Estimates, from a fitted model

# ML-estimated band-gap energy [eV]; ML-estimated bulk modulus [GPa]
Li$_{0.94}$O$_{0.06}$B$_3$ | 1.89 122
InAg0.95Li0.05S2 | 1.96 53
ErPd0.96Te0.92Pr0.08 | 0.42 81
WSnNa$_2$O$_6$ (space group #34) | 3.53 118
As$_{0.2}$P$_{0.8}$ (space group #64) | 0.19 29.8
Ga$_3$GdTeO$_8$ | 4.15 96
Cs$_7$AsSe$_6$ | 2.12 13.5
PAuSe4 | 1.52 14.9
Y$_{0.1}$Sc$_{0.9}$N | 1.28 213
AgI$_{0.25}$Br$_{0.75}$ | 2.38 30.6
Mg$_2$BSPBr$_2$ | 3.34 34.1
Ta2SrGa2O9 | 4.30 104
Ga$_2$Rb$_2$S$_5$ | 3.04 23.1
PdCu$_2$Se$_{10}$ | 0.94 30.0
B3Cd2HO7 | 4.16 95
Bi3GaSeO9 | 3.05 72